Surrogate-model predictions

1. rock-salt HoAs(100) on chalcopyrite CuInTe2(001): estimated r2SCAN+rVV10 (remark: this method failed a lab check: work of separation) work of separation W_sep 0.65 J m-2
2. hexagonal Ru(10-10) on rhombohedral LiCoO2(10-14): estimated r2SCAN+rVV10 (remark: this method failed a lab check: work of separation) work of separation W_sep 2.71 J m-2
3. orthorhombic PtGe2(010) on orthorhombic LaYO3(110): estimated r2SCAN+rVV10 (remark: this method failed a lab check: work of separation) work of separation W_sep 1.06 J m-2
4. La(001)/Y-ended aluminium diboride-structured YB2(0001): estimated r2SCAN+rVV10 (remark: this method has passed no lab check, and failed one on pairs that react) work of separation W_sep 1.6 J m-2
5. monoclinic TaTe2(20-1) on cubic ScS(100): estimated r2SCAN+rVV10 work of separation W_sep 0.69 J m-2
6. tetragonal Rb2CaH4(001) on orthorhombic Rb2PtS2(011): estimated r2SCAN+rVV10 work of separation W_sep 0.26 J m-2
7. monoclinic Sr2Ru3O10(10-1) on tetragonal MoO2(001): estimated r2SCAN+rVV10 work of separation W_sep 2.37 J m-2
8. corundum-type Mg4Nb2O9(0001) on hexagonal Na3Sb(0001): estimated r2SCAN+rVV10 work of separation W_sep 1.38 J m-2
9. monoclinic ZrTe3(001) on bcc Nb(100): estimated r2SCAN+rVV10 work of separation W_sep 2.6 J m-2
10. hexagonal NbB2(10-11) on α-Pa(110): estimated r2SCAN+rVV10 work of separation W_sep 3.59 J m-2
11. hexagonal LaGa2(0001) on TiSi2(001) (Fddd): estimated r2SCAN+rVV10 work of separation W_sep 2.7 J m-2
12. Al(001)/orthorhombic perovskite-structured SrSnO3(001): estimated r2SCAN+rVV10 (remark: this method failed a lab check: a work of adhesion's change between two substrates) work of separation W_sep 2.47 J m-2
13. tetragonal Rb2HgO2(001) on cubic SrS(100): estimated r2SCAN+rVV10 work of separation W_sep 0.68 J m-2
14. orthorhombic SrRuO3(010) on tetragonal PaAs2(001): estimated r2SCAN+rVV10 work of separation W_sep 4.13 J m-2
15. P4/mmm TiAlN2(110) [rock salt (100)] on I4/mmm Ca4Bi2O(001): estimated r2SCAN+rVV10 (remark: this method failed a lab check: work of separation) work of separation W_sep 0.65 J m-2
16. C15 YNi2(110) on spinel ZnAl2S4(110): estimated r2SCAN+rVV10 (remark: this method failed a lab check: work of separation) work of separation W_sep 2.37 J m-2
17. rhombohedral AgScO2(01-12) on half-Heusler YNiSb(100): estimated r2SCAN+rVV10 work of separation W_sep 1.52 J m-2
18. fcc Co(110) on cubic Lu2Ti2O7(110): estimated r2SCAN+rVV10 (remark: this method failed a lab check: work of separation) work of separation W_sep 1.37 J m-2
19. Pm-3m TmMg(100) on P63/mmc Co(10-11): estimated r2SCAN+rVV10 work of separation W_sep 3.35 J m-2
20. orthorhombic GeSe(100) on tetragonal SnO(001): estimated r2SCAN+rVV10 work of separation W_sep 0.35 J m-2
21. Ta(110) on BeAl2O4(100) (olivine structure): estimated r2SCAN+rVV10 (remark: this method failed a lab check: a work of adhesion's change between two substrates) work of separation W_sep 2.01 J m-2
22. fcc Au(111) on cubic Nb3Ge(110): estimated r2SCAN+rVV10 work of separation W_sep 3.9 J m-2
23. MAX-phase Zr2InN(0001) on cubic V3Si(111): estimated r2SCAN+rVV10 work of separation W_sep 4.19 J m-2
24. cubic LaPt2(111) on L12 ScRh3(111): estimated r2SCAN+rVV10 work of separation W_sep 3.78 J m-2